ML-DFT-r2SCAN predicts that InAuCo2 (Fm-3m, #225) has an intensity reflection coefficient at 550 nm of 55.2 %. ML-DFT-r2SCAN gives Cd6InPt5 (P21212) an intensity reflection coefficient at 650 nm of 61.5 %. ML-DFT-r2SCAN predicts that NiBa2TeO6 (I4/mmm, #139) has a VB1–VB2 splitting in the spin channel of the VBM of 0.015 eV. ML-DFT-r2SCAN gives InPdIO6 (P6_3/m, #176) a formation energy per atom including spin-orbit coupling of -0.71 eV per atom. ML-DFT-r2SCAN predicts that CoNi14Cu (Amm2) has a P(E_F) of -76 %. ML-r²SCAN+rVV10 predicts that Bi11Al4Sr3Ba4 (P6_3mc, #186) has a Young's modulus E of 45.9 GPa. ML-DFT-r2SCAN gives Cu5Sc6Ge (Immm, #71) a (ρλ)_max (worst transport axis) of 16.8 ×10⁻¹⁶ Ω m². ML-DFT-r2SCAN predicts that RuCo3Sc2 (P6_3/mmc, #194) has an average interband ε₂ between 800 and 2500 nm of 47.6. ML-r²SCAN+rVV10 predicts that Si27H73 glass (at.%, mass density 2.225 g cm⁻³) (remark: a learned potential made the glass; the potential biases the coordination) has a ⟨CN⟩ of 4.4. ML-DFT-r2SCAN gives Zr3Pt2NiMn3 (P-62m, #189) a cohesive energy of 5.48 eV per atom. ML-DFT-r2SCAN predicts that Fe7Sr6SbO24 (P-31m, #162) has a magnetic transition temperature from mean-field theory (MFT) of 670 K. ML-DFT-r2SCAN predicts that V4Sn5NbO16 (P1) has a magnetic polarization J of 0.110 T. ML-DFT-r2SCAN predicts that Cu3NiCa2As4 (P-4m2, #115) has a reflectance at the dip minimum of 32.6 %. ML-DFT-r2SCAN gives AlFe4Mo3 (Pmmm, #47) a Pugh ratio (K/G) of 2.17. ML-r²SCAN+rVV10 predicts that GaMnCaP (P4/nmm, #129) has a minimum plasma energy ħω_p of 1.00 eV. ML-r²SCAN+rVV10 gives Ti4Rh2La3 (C2/m, #12) an intensity reflection coefficient at 633 nm of 59.2 %. ML-DFT-r2SCAN predicts that Mn2SiN (R3m, #160) has a −Re(ε)/Im(ε) at a wavelength of 633 nm of 0.06. ML-r²SCAN+rVV10 with HSE06 band edges gives the MnS (100) [Fm-3m]/NdSF (001) [P4/nmm] heterointerface (remark: 4f levels left out) a conduction band offset (MnS relative to NdSF) of 1.99 eV. ML-r²SCAN+rVV10 predicts that Li (110) on a NaTaO3 (001) (orthorhombic perovskite structure) substrate has an interfacial separation of 1.07 angstrom. ML-r²SCAN+rVV10 gives SnCuTe2 (P2/m, #10) a Debye-averaged speed of sound of 1.87 km/s. ML-DFT-r2SCAN predicts that Au2Pd6Pr (P4_2/mnm, #136) has an ε″ (interband, 1.5 eV) of 23.2. ML-DFT-HSE06 predicts that Sc on O's site in Mg6GeO8 (Fm-3m) (remark: further charges may be stable) has a (1+/0) defect level below the bottom of the conduction band of 1.59 eV. ML-r²SCAN+rVV10 predicts that Tl2Nd5Te2 (P2, #3) has a square root of the mean-square Fermi velocity of 2.11 ×10⁵ m/s. ML-DFT-r2SCAN gives Cu9Ti3Sc4Mg8 (R3, #146) a Re ε_r at 633 nm wavelength of -7.5.